Machine-learning estimates, not calculations

Crystal & Symmetry & System & Method & Remark & Result \\
\hline
HfO2 & Pca21 & Ba–W complex (Ba_Hf–W_Hf) & ML-estimated HSE06 & shallow levels aren't counted & transition level above valence band (-3/-5) 5.41 eV \\
h-BN & P63/mmc & interstitial Cu next to interstitial Ni & ML-estimated HSE06 & - & binding energy (positive if they attract) (Cu_i(+1) + Ni_i(+1) → Cu_i–Ni_i(+2)) -0.8 eV \\
InGaZnO4 & P2/m & Nb–Mn complex (Nb_Ga–Mn_i), ordered alloy & ML-HSE06 & - & binding energy (positive if they attract) (Nb_Ga(+2) + Mn_i(+2) → Nb_Ga–Mn_i(+4)) -1.25 eV \\
C & Fd-3m & Pd on C's site next to interstitial Mn & surrogate HSE06 & shallow levels aren't counted & transition level below conduction band (0/-1) 1.32 eV \\
wurtzite ZnO & P63mc & Cl on O's site next to interstitial K & ML-HSE06 & - & binding energy (positive if they attract) (between neutral defects) -0.46 eV \\
Ge-I & - & Bi–O complex (Bi_Ge–O_i) & ML-estimated HSE06 & - & binding energy (positive if they attract) (Bi_Ge(+1) + O_i(0) → Bi_Ge–O_i(+1)) 0.01 eV \\
cubic BAs & F-43m & Sc–F complex (Sc_B–F_i) & ML-estimated HSE06 & shallow levels aren't counted & transition level above valence band (+1/-1) 0.47 eV \\
rhombohedral LaAlO3 & R-3c & Lu–Ti complex (Lu_La–Ti_La) & ML-predicted HSE06 & shallow levels aren't counted & transition level above valence band (+1/0) 3.23 eV \\
ceria (CeO2) & Fm-3m & Sb on Ce's site next to Sn on Ce's site & ML-HSE06 & - & binding energy (positive if they attract) (Sb_Ce(-1) + Sn_Ce(0) → Sb_Ce–Sn_Ce(-1)) 0.18 eV \\
rutile GeO2 & - & Sb–Fe complex (Sb_Ge–Fe_i) & ML-predicted HSE06 & - & binding energy (positive if they attract) (between neutral defects) 0.16 eV \\
wurtzite AlN & P63mc & Mn on Al's site next to Mn on Al's site & ML-predicted HSE06 & - & binding energy (positive if they attract) (Mn_Al(-1) + Mn_Al(0) → Mn_Al–Mn_Al(-1)) 0.44 eV \\
3C-SiC & F-43m & C–Pd complex (C_Si–Pd_C) & ML-estimated HSE06 & shallow levels aren't counted & transition level above valence band (+1/0) 1.21 eV \\
CuAu-I ordered InGaAs2 & P-4m2 & F on As's site next to Mn on In's site, an ordered alloy & estimated HSE06 & shallow levels aren't counted & transition level below conduction band (+1/0) 0 eV \\
wurtzite GaN & P63mc & interstitial Ga next to interstitial Ni & ML-estimated HSE06 & shallow levels aren't counted & transition level below conduction band (+4/+3) 3.15 eV \\
HfSiO4 & I41/amd & In–Te complex (In_Si–Te_O) & ML-HSE06 & shallow levels aren't counted & transition level below conduction band (+1/0) 4.79 eV \\
2H-WSe2 & P63/mmc & Ag–Al complex (Ag_W–Al_W) & ML-predicted HSE06 & shallow levels aren't counted & transition level above valence band (0/-1) 0.31 eV \\